Estimated by a model fitted to DFT

ML-predicted r2SCAN+rVV10 gives Cmcm CrB(010) on P63/mmc Ti(0001) an ideal work of separation of 5.66 J/m2.